Approximate values from a learned model for materials that may not exist (not simulated directly).

compound & functional & unrelaxed work of separation W$_{sep}$ [J m-2] \\
\hline
h-BN monolayer supported on Ru(10$\bar{1}$0) & ML-r2SCAN+rVV10 & 0.7 \\
ZrS$_2$ monolayer supported on HfSiS & ML-r2SCAN+rVV10 & 0.3 \\
monolayer Sb2Te3 on Zn(0001) & ML-r2SCAN+rVV10 & 0.5 \\
monolayer HfS2 on Tl(0001) & ML-r2SCAN+rVV10 & 0.6 \\
PtTe$_2$ monolayer supported on CoSi$_2$(110) & ML-r2SCAN+rVV10 & 1.2 \\
InSe monolayer supported on Sb(01$\bar{1}$2) & ML-r2SCAN+rVV10 & 0.3 \\
ZrS$_3$ monolayer supported on TiN(110) & ML-r2SCAN+rVV10 & 2.9 \\
GaS monolayer supported on TiC(100) & ML-r2SCAN+rVV10 & 0.4 \\
phosphorene monolayer supported on Sb(0001) & ML-r2SCAN+rVV10 & 0.3 \\
monolayer MoTe2 on NiAl(110) & ML-r2SCAN+rVV10 & 0.8 \\
GeS monolayer supported on Ta(110) & ML-r2SCAN+rVV10 & 5.1 \\
GaTe monolayer supported on NbS$_2$ & ML-r2SCAN+rVV10 & 0.3 \\
MoSe$_2$ monolayer supported on Ag(110) & ML-r2SCAN+rVV10 & 0.8 \\
BiOI monolayer supported on As(0001) & ML-r2SCAN+rVV10 & 0.2 \\
h-BN monolayer supported on In(101) & ML-r2SCAN+rVV10 & 0.3 \\
GeS monolayer supported on Mg(10$\bar{1}$0) & ML-r2SCAN+rVV10 & 0.8 \\